| formula | theory | remark | ⟨CN⟩ |
|---|---|---|---|
| amorphous B0.52N0.17H0.31 (density 2.428 g/cm³) | ML-r2SCAN+rVV10 | a learned potential made the glass; the potential biases the coordination | 5.0 |
| amorphous Ge65Sb8Se27 | ML-r2SCAN+rVV10 | a learned potential made the glass | 3.4 |
| amorphous Co61B24Ta15 | ML-r2SCAN meta-GGA | a learned potential made the glass | 12.0 |
| amorphous Pt63La16Cu14N7 | ML-r2SCAN meta-GGA | a learned potential made the glass | 10.3 |
| amorphous Fe67Si19B14 | ML-r2SCAN meta-GGA | a learned potential made the glass | 12.0 |
| amorphous Ca35Te7Se58 | ML-r2SCAN+rVV10 | a learned potential made the glass | 4.6 |
| amorphous Ge30Se27Te25Sb18 | ML-r2SCAN+rVV10 | a learned potential made the glass | 2.8 |
| amorphous Ti72Pd20Ca8 | ML-r2SCAN meta-GGA | a learned potential made the glass | 12.2 |
| amorphous C0.86H0.14 (density 3.464 g/cm³) | ML-r2SCAN+rVV10 | a learned potential made the glass; the potential biases the coordination | 4.0 |
| amorphous W43Te39Si18 | ML-r2SCAN+rVV10 | a learned potential made the glass | 6.9 |
| amorphous P51Fe28B12Zr9 | ML-r2SCAN meta-GGA | a learned potential made the glass | 8.0 |
| amorphous Mo44H30N26 at 1.981 g/cm³ | ML-r2SCAN+rVV10 | a learned potential made the glass; the potential biases the coordination | 5.7 |